ML-DFT-r2SCAN predicts that Sr2Ni4Ir2Rh (space group Immm) has an electrical resistivity at 300 K of 39.5 uOhm cm.

ML-r²SCAN with HSE06 band edges gives V_Co in Co2Si2AsP3 (space group C2) (under the most favorable growth conditions for the defect) (remark: further charges may be stable) a midgap formation energy of 2.52 eV.

ML-DFT-r2SCAN predicts that the (011) surface plane of Ba2As2O7 (space group Pnma) has an E_surf of 0.51 J m⁻².

ML-r²SCAN+rVV10 gives a-In0.64Lu0.16W0.11Ga0.09O1.665 (remark: a learned potential made the glass) a formation energy E_f of -2.17 eV/atom.

an ML model of the study of a defect (r²SCAN, against HSE06's band edges) predicts that Pt on F's site in YF3 (space group Pnma) (remark: further charges may be stable) has an E_f(defect) at E_F = (E_V + E_C)/2 for the most favorable chemical potentials of 3.42 eV.

ML-HSE06+SOC gives GaAs0.4375P0.5625/AlAs0.75Sb0.25 on AlAs0.75P0.25(001) (remark: this method failed a lab check) a conduction-band offset (AlAs0.75Sb0.25 minus GaAs0.4375P0.5625) of -0.35 eV.

ML-r²SCAN+rVV10 gives Zn2KO2I (space group P6222) a m_e* of 0.30 m_e.

ML-HSE06+SOC gives the Al0.9375In0.0625N/Ga0.75In0.25N heterojunction on a (10−10) Al0.1875Ga0.8125N substrate (remark: this method failed a lab check) a conduction-band offset (In0.25Ga0.75N minus In0.0625Al0.9375N) of -1.42 eV.

ML-DFT-r2SCAN predicts that SnNiPC3 (space group Pnma) has an electrical resistivity at 300 K of 29.0 uOhm cm.

ML-r²SCAN+rVV10 with HSE06 band edges predicts that Rh(111) on La2SiO5(−101) (X1 oxyorthosilicate structure) has a barrier height Φ_Bn of 3.21 eV.

ML-DFT-r2SCAN gives the (0001) surface plane of CuZr5Sb3 (space group P63/mcm) a work function φ of 3.29 eV.

ML-r²SCAN with hybrid band edges predicts that amorphous B0.9Ga0.1O1.5 on 4H-SiC (remark: a learned potential made the glass; this method failed a lab check) has an electron injection barrier of 2.95 eV.

an ML model of a dielectric-dependent hybrid+SOC gives the LaAlO3/PbGe0.25Ti0.75O3 heterojunction on a (001) CaTiO3 substrate (remark: this method failed a lab check) a conduction-band offset (PbTi0.75Ge0.25O3 minus LaAlO3) of -1.95 eV.

ML-r²SCAN+rVV10 with HSE06 band edges gives the W(110)/scheelite-type LiYF4(101) interface a barrier height Φ_Bn of 3.90 eV.

ML-r²SCAN+rVV10 gives Mg5TeP2Se (space group P42) a formation energy from the elements of -0.96 eV/atom.

ML-r²SCAN+rVV10 gives Ba5Ta4O15(0001) on top of SrF2(111) (remark: this method failed a lab check) a work of separation of 0.48 J m⁻².

ML-r²SCAN+rVV10 predicts that C12H7N3OS (space group Cc) has a m_e* of 6.0 m_e.

ML-DFT-r2SCAN predicts that V2RhYO8 (space group P-3m1) has a hole effective mass of 2.80 m_e.

ML-DFT-r2SCAN gives a-Al0.44Zr0.36Ti0.2O1.78 (remark: a learned potential made the glass) a zero-frequency dielectric constant of 17.4.

ML-r²SCAN+rVV10 with HSE06 band edges gives WN(0001) deposited on Ba2ZnBi2(010) (remark: this method failed a lab check) a barrier height Φ_Bn of 0.11 eV.

ML-r²SCAN+rVV10 predicts that monoclinic HfO2(11-1) on top of MgB4(101) (remark: this method failed a lab check) has a work of separation of 1.78 J m⁻².

ML-DFT-r2SCAN predicts that a-Si0.68Sr0.23Ta0.09OxNy (N/(N+O) = 0.39) (remark: a learned potential made the glass) has a predicted E_g including tail states of 2.83 eV.

ML-DFT-r2SCAN gives the (130) surface of CaPdO3 (space group Cmcm) a VBM depth below vacuum of 4.40 eV.

ML-DFT-r2SCAN gives In2Ba3TeO9 (space group P-3m1) a m_e* of 0.213 m_e.